Estimates, from a fitted model

ML-estimated elastic constant C33 [GPa]:
Mg0.056La0.0888Hf0.056Al0.7992N is 320
tin tetrachloride (SnCl4) (No. 139) is 19
Rb2SrO2 is 68
Fe0.94Pt0.06 is 250
Nb0.6Ti0.4Si2 is 410
CrGe2 is 250
BiCaOW0.05Se0.95 is 90
GeC is 410
Y0.96La0.04 is 72
Sc0.57Al0.43N is 370
Nd0.12Y0.88 is 70
Sr3XeI3F5 is 40
CsEuI3 is 25
Ca0.3La1.7CuO4 (No. 139) is 250
AsOs3 is 480
Ba2Hg3Br7 is 38